Estimated by a model fitted to DFT

Q: What does estimated DFT-r2SCAN give for interstitial N diffusion in tetragonal strontium titanate (triply negative)?
A: The migration barrier is 1.74 eV.

Q: What does surrogate DFT-r2SCAN give for interstitial S diffusion in zinc-blende gallium antimonide (net charge 0)?
A: The migration barrier is 0.84 eV.

Q: What does surrogate DFT-r2SCAN give for migration of the Cu_Zn–V_Zn pair in zinc-blende ZnS (doubly negative)?
A: The migration barrier is 1.29 eV.

Q: What does ML-estimated DFT-r2SCAN give for interstitial As diffusion in rock-salt magnesium oxide (net charge 0)?
A: The migration barrier is 0.6 eV.

Q: What does surrogate DFT-r2SCAN give for migration of the As_Si–V_Si pair in diamond-cubic silicon (doubly positive)?
A: The migration barrier is 1.5 eV.

Q: What does ML-DFT-r2SCAN give for interstitial As diffusion in garnet YAG (singly negative)?
A: The migration barrier is 0.72 eV.

Q: What does surrogate DFT-HSE06 give for interstitial Ag diffusion in wurtzite aluminum nitride (net charge 0)?
A: The migration barrier is 0.69 eV.

Q: What does estimated DFT-r2SCAN give for interstitial B diffusion in wurtzite zinc oxide (singly positive)?
A: The migration barrier is 1.09 eV.

Q: What does estimated DFT-r2SCAN give for P migration by the vacancy mechanism in Mo [Im-3m] (bcc, on Mo's site, paired with a vacancy of Mo)?
A: The migration barrier is 1.45 eV.

Task: estimate the ML-estimated DFT-r2SCAN result for As migration by the interstitial mechanism in SnO2 [P42/mnm] (rutile, charge +1).
Answer: migration barrier 0.79 eV

Q: What does ML-predicted DFT-r2SCAN give for interstitial B diffusion in zinc-blende cadmium telluride (singly negative)?
A: The migration barrier is 0.77 eV.

Task: estimate the ML-predicted DFT-r2SCAN result for Ru migration by the interstitial mechanism in BAs [F-43m] (zinc-blende, charge 0).
Answer: migration barrier 1.82 eV

Task: estimate the estimated DFT-HSE06 result for Si migration by the interstitial mechanism in WSe2 [P63/mmc] (bulk 2H, charge +2).
Answer: migration barrier 1.26 eV

Q: What does estimated DFT-HSE06 give for Re migration by the interstitial mechanism in YOF [R-3m] (rhombohedral, charge +3)?
A: The migration barrier is 1.97 eV.

Task: estimate the estimated DFT-HSE06 result for migration of the C_O–V_O pair in hexagonal lanthanum oxide (doubly positive).
Answer: migration barrier 1.08 eV

Q: What does ML-estimated DFT-r2SCAN give for migration of the Zr_Si–V_Si pair in 4H-silicon carbide (doubly negative)?
A: The migration barrier is 3.6 eV.